Neural-network predictions for known or invented materials.

Task: estimate the ML-DFT (r2SCAN) result for the interface between FePb and a-Al2O3 (remark: a learned potential made the glass).
Answer: work of adhesion W_ad for rigid separation 0.16 J/m^2

Q: What does an ML model of the study of adsorption in HSE06+D4 (starting from r2SCAN+rVV10's structures) give for the (1 0 0) VAg3Te4 surface (P-43m)?
A: The O adsorption energy (HSE06+D4) is 1.50 eV.

Q: What does ML-r2SCAN+rVV10 give for the (1 0 0) Ag2GeS3 surface (Cmc2_1)?
A: The ionization energy is 5.91 eV.

Task: estimate the ML-r2SCAN+rVV10 result for a Pb(100)/HfS2(0001) junction (remark: this method failed a lab check).
Answer: interface separation energy 0.45 J/m^2

Task: estimate the ML-DFT (r2SCAN) result for Pd2Sr3BaO6 (C2).
Answer: effective mass of holes 4.2 m₀

Q: What does ML-r2SCAN+rVV10 give for a hexagonal BN(0001)/GaAs(110) junction, lattice match 2 (remark: this method failed a lab check)?
A: The interface separation energy is 0.26 J/m^2.

Task: estimate the ML-r2SCAN+rVV10 result for CdAlAsSe (R3m).
Answer: m_e* 0.127 m₀

Task: estimate the ML-DFT (r2SCAN) result for the (1 1 0) CrHgNa2F7 surface (Imma).
Answer: surface formation energy 0.46 J/m^2